Q: What does ML-r²SCAN give for amorphous C36Si64 (2.292 g/cc) (remark: a learned potential made the glass)?
A: The zero-frequency dielectric constant is 15.2.

Task: estimate the ML-r²SCAN result for amorphous Y53Si47 oxide (remark: a learned potential made the glass).
Answer: zero-frequency dielectric constant 11.3

Q: What does ML-r²SCAN give for amorphous In83Mg9Ge8 oxide (remark: a learned potential made the glass)?
A: The zero-frequency dielectric constant is 15.2.

Task: estimate the ML-r²SCAN result for amorphous TiO2/ZnO-doped SiO2 (18 mol% TiO2 and 6 mol% ZnO) (remark: a learned potential made the glass).
Answer: zero-frequency dielectric constant 5.34